Approximate values from a learned model for known or invented materials.

compound	space group	theory	remark	maximum zone-center phonon frequency (no LO-TO splitting) [cm⁻¹]
CsTaSi<sub>2</sub>GeO<sub>9</sub>	Pnma	ML-r2SCAN	without LO-TO splitting	1155
CaSmGa3O7	P-1	ML-r2SCAN	without LO-TO splitting	789
LiNd<sub>2</sub>RuO<sub>6</sub>	P2<sub>1</sub>/c	ML-r2SCAN	without LO-TO splitting	686
BaMn<sub>2</sub>Ti<sub>3</sub>(AsO<sub>4</sub>)<sub>6</sub>	R3	ML-r2SCAN+U	without LO-TO splitting	968
LaCoRuO<sub>6</sub>	P312	ML-r2SCAN+U	without LO-TO splitting	709
BaTa<sub>2</sub>O<sub>6</sub>	Fm-3m	ML-r2SCAN	without LO-TO splitting	854
Na<sub>2</sub>Li<sub>4</sub>Si<sub>3</sub>N<sub>6</sub>	P-1	ML-r2SCANh	without LO-TO splitting	1017
SrO2	C2/c	ML-r2SCAN	without LO-TO splitting	893
Al<sub>13</sub>Ga<sub>2</sub>N<sub>15</sub>	P1	ML-r2SCAN	without LO-TO splitting	808
Sc<sub>2</sub>SnSe	R-3m	ML-r2SCAN+U	without LO-TO splitting	257
Mg<sub>2</sub>PN<sub>3</sub>	Cmce	ML-r2SCAN	without LO-TO splitting	1073
Mg2SBr2	R-3m	ML-r2SCAN+rVV10	without LO-TO splitting	362
Ga5Se5Br	Pmn21	ML-r2SCAN	without LO-TO splitting	313
Pr<sub>4</sub>Y<sub>3</sub>BS<sub>8</sub>F<sub>8</sub>	P1	ML-r2SCAN	without LO-TO splitting	799
CaNi<sub>2</sub>RuO<sub>8</sub>	P2/m	ML-r2SCAN	without LO-TO splitting	773
AgScPtS<sub>4</sub>	Imma	ML-r2SCAN	without LO-TO splitting	384